Estimates from a network trained on simulations for possibly hypothetical materials (not first-principles results)

[ML-DFT-r2SCAN] rhombohedral Ca2Zn2NiGeO8 (R-3): average LTC at 300 K excluding isotope scattering, from r2SCAN Boltzmann transport calculations = 3.9 W m-1 K-1
[ML-DFT-r2SCAN] hexagonal TmMnAg (P-62m): intrinsic resistivity at 300 K = 71 μΩ cm
[ML-DFT-r2SCAN] MnCu8 (P2/c): rigidity modulus = 55 GPa
[ML-r2SCAN with HSE06 band edges] Sr2Bi2O7 (Imma), Cl on O's site (remark: further charges may be stable): (+1/0) donor level above the valence band = 1.64 eV
[ML-DFT-r2SCAN] monoclinic MgPdAg (Cm): rigidity modulus = 34.9 GPa
[ML-DFT-r2SCAN] film of crystalline Os3WC4 on a-ZrO2 (remark: a learned potential made the glass): work of separation with slabs frozen at the interface geometry = 1.78 J/m²
[ML-DFT-HSE06] amorphous Al49Si46Ta5 oxide (remark: a learned potential made the glass): predicted Eg including tail states = 5.49 eV
[ML-HSE06 + SOC] interface of InxGa1−xAs (x = 0.875) with InAs1−xPx (x = 0.875) grown on GaSb(110) (remark: this method failed a lab check): electron barrier from In0.875Ga0.125As into InAs0.125P0.875 = 0.28 eV
[ML-DFT-HSE06] ZnS (F-43m), neutral S vacancy, S-rich: ΔEf = 4.05 eV
[ML-DFT-r2SCAN] film of Ti3Hf on a-HfO2, interfacial oxygen 2 nm⁻² (remark: a learned potential made the glass): work of separation with slabs frozen at the interface geometry = 4.04 J/m²
[an ML model of the study of a defect (r2SCAN, against HSE06's band edges)] Li3OCl (P63/mmc), interstitial O (remark: further charges may be stable): energy of formation of the defect with the Fermi energy at the gap centre, in the growth limit that favours it = 1.82 eV
[ML-DFT-r2SCAN] film of LuSn on a-SiO2 (remark: a learned potential made the glass): work of separation with slabs frozen at the interface geometry = 1.26 J/m²
[ML-r2SCAN+rVV10] orthorhombic Al2Te2S (Imm2): valence-band hole effective mass = 0.84 m0
[ML-DFT-r2SCAN] cubic Ti8Zr13Nb6N27 (Fm-3m), neutral vacancy on the nitrogen sublattice, in the nitrogen-rich limit: ΔEf = 0.43 eV
[ML-r2SCAN+rVV10] monoclinic K2Tl2UTe4 (C2/m): valence-band hole effective mass = 2.19 m0
[ML-r2SCAN+rVV10 with HSE06 band edges] ZnPdF6 (0001)/Ge (111): hole barrier from ZnPdF6 into Ge = -3.15 eV